These calculated values have been blurred a little, so none is exact

| compound | case | functional | transition level above valence band (-1/-2) [eV] |
|---|---|---|---|
| baddeleyite-type HfO2 | Nb at a site normally held by Hf immediately neighbouring the Si-on-Hf substitution | approximate HSE06 | 4.92 |